orthorhombic Ba1 K1 Po1 Pr1 S2 (#63) by ML-r2SCAN+rVV10 → shear modulus 18.5 GPa
monoclinic Ca1 Co1 O3 (#15) by ML-r2SCAN+U → heat of formation -1.90 eV atom⁻¹
pyrochlore cadmium pyrotantalate, interstitial Be atom by an ML model of the study of a defect (r2SCAN, against HSE06's band edges) (remark: further charges may be stable) → defect formation energy (DFE) with E_F at the center of the band gap, under defect-favoring growth conditions -1.35 eV
trigonal Ge1 N2 Zr6 (11-21) (#162) by ML-DFT-r2SCAN → ΔE_H* (r2SCAN) -1.58 eV
non-crystalline P6Se87Te7 by ML-DFT-r2SCAN (remark: a learned potential made the glass) → ε_s 10.3
orthorhombic Ca1 Cs2 O2 (100) (#60) by ML-r2SCAN+rVV10 → ionisation energy 2.06 eV
monoclinic Cu2 La2 Ni1 (#12) by ML-DFT-r2SCAN → incompressibility 60 GPa
rocksaline MgMoN2(0001)/hafnium oxide (001) (Pbca) junction by ML-r2SCAN+rVV10 with HSE06 band edges → valence band offset of MgMoN2 with respect to HfO2 5.34 eV
tetragonal B1 K1 N2 Na2 (101) (#139), from the bulk band edges by ML-DFT-HSE06 → ionisation energy 2.36 eV
FeAu5 (P-62m), neutral Fe vacancy, Fe-rich by ML-DFT-r2SCAN → ΔE_f 0.20 eV
orthorhombic Cu1 Mo1 Se1 Te1 (112) (#24) by ML-DFT-r2SCAN → NO adsorption energy (r2SCAN) 0.01 eV
BaHf0.25Ge0.75O3/PbHfO3 on LaScO3(001) by an ML model of a dielectric-dependent hybrid with spin–orbit coupling (remark: this method failed a lab check) → conduction band offset of PbHfO3 with respect to BaHf0.25Ge0.75O3 0.86 eV
tetragonal Co1 Pb2 (110) (#140) by an ML model of the study of adsorption in HSE06 (starting from r2SCAN's structures) → ΔE_O* (HSE06) 0.81 eV
tetragonal Be1 Cd1 Ge2 P4 (102) (#121) by ML-DFT-PBEsol → surface energy 0.84 J/m2
YNiSb (Pnma) by ML-DFT-r2SCAN → unscreened plasma frequency ω_p from the r²SCAN functional 1.40 eV
rhombohedral Bi2 N1 Rb6 (0001) (#148) by ML-r2SCAN+rVV10 → surface energy 0.21 J/m2